ML-r²SCAN+rVV10 with HSE06 band edges gives monoclinic NdNbO<sub>4</sub>(22-1)/rhombohedral Al<sub>2</sub>O<sub>3</sub>(0001) (remark: 4f levels left out) a ΔE<sub>v</sub> (film relative to the substrate) of -0.1 eV.
ML-r²SCAN+rVV10 gives trigonal Hg<sub>2</sub>BaP<sub>2</sub> [P-3m1, no. 164] (at 300 K) a lattice thermal conductivity without isotope scattering of 1.9 W/(m K).